Machine-learned estimates follow: all values approximate what the named method would give, and none is a calculation or measurement. Some random noise has been added.

[ML-HSE06 hybrid DFT] The binding energy (positive if they attract) (between neutral defects) for calcium at a substitutional site complexed with platinum at a substitutional site in diamond (carbon) is about 3.1 eV.
Within the ML-r2SCAN meta-GGA approximation, the dopant segregation energy (best interface site relative to the semiconductor interior, negative if the interface is preferred) for an interface between amorphous Zr<sub>0.9</sub>Y<sub>0.1</sub>O<sub>1.95</sub> and silicon(001) containing substitutional S (remark: an idealized interface; a learned potential made the glass) takes the value -1.06 eV.
For the relaxed separation energy per unit area of an overlayer of CuAu(101) on zinc fluoride (110) (rutile type) with Cl at an areal density of 11.3 nm^-2 at the buried interface (remark: not checked against measurements), ML-r2SCAN meta-GGA yields 0.01 J m-2.
ML-HSE06 hybrid DFT predicts the binding energy of the complex for neutral defects (energy cost of separating the pair) for substitutional Cd next to substitutional Ta in diamond-cubic Ge (Fd-3m, cubic) to be 0.7 eV.
Turning to a V(Be)-Ag(i) pair in bromellite (beryllium oxide), the ML-HSE06 hybrid DFT binding energy Eb (positive if bound) for neutral pair from neutral constituents amounts to about 11.6 eV.
For a defect pair of a substitutional vanadium impurity and a substitutional scandium impurity in Si-I, the binding energy Eb (neutral defects, energy released on pairing) at the ML-HSE06 hybrid DFT level of theory is about 2.7 eV.
Evaluating the binding energy E_b for neutral defects (positive = bound) for a Ta–Zn defect pair (Ta(Si)–Zn(Si)) in β-Si3N4 (#176) with ML-HSE06 hybrid DFT gives about 4.86 eV.
We report the ML-HSE06 hybrid DFT binding energy (positive if they attract) (between neutral defects) for the Cd_Si–Ni_i pair in diamond cubic silicon as about 1.4 eV.
Going by ML-r2SCAN meta-GGA, the bulk-to-interface transfer energy (dopant energy at the best interface site minus that in the semiconductor) for Yb<sub>3</sub>Ge<sub>5</sub> (AlB2 type with ordered vacancies) on silicon(111) with B at an interstitial site at the interface (remark: an idealized interface) should be about -1.71 eV.
If ML-r2SCAN meta-GGA is used for the iridium(001)/titanium nitride (001) (rock salt type) junction incorporating 7.5 atoms of Mn per square nanometre (remark: not checked against measurements), the resulting relaxed film-substrate work of separation is 2.66 J m-2.
Within the ML-r2SCAN meta-GGA approximation, the segregation energy (best interface site versus semiconductor bulk, negative values favour pile-up) for an interstitial W atom at the interface of amorphous La<sub>0.6</sub>Sc<sub>0.4</sub>O<sub>1.5</sub> on SiGe(001) (remark: an idealized interface; a learned potential made the glass) takes the value -0.3 eV.
ML-HSE06 hybrid DFT | the Co-As pair (Co_i–As_P) in GaP (gallium monophosphide) | binding energy (positive if they attract) (between neutral defects) | 0.6 eV
Method: ML-HSE06 hybrid DFT; property: pair binding energy for neutral defects (isolated defects minus complex); structure: interstitial Cl next to interstitial N in Cu2O (Pn-3m); value: 2.4 eV.
